# Predictions of a model fitted to DFT for known or invented materials (not first-principles results)

an ML model of the study of a defect (r2SCAN+rVV10, against HSE06's band edges) run on BN (space group P6_3/mmc), B-site Hf (Hf_B) (remark: further charges may be stable) finished: defect formation energy (DFE) with EF at the center of the band gap, under defect-favoring growth conditions = 4.3 eV
ML-r2SCAN with HSE06 band edges run on BaMg2N2 (space group P-3m1), vacancy on the Ba sublattice (V_Ba), at the chemical potential limit most favorable to the defect (remark: further charges may be stable) finished: formation energy for EF in the middle of the band gap = 2.3 eV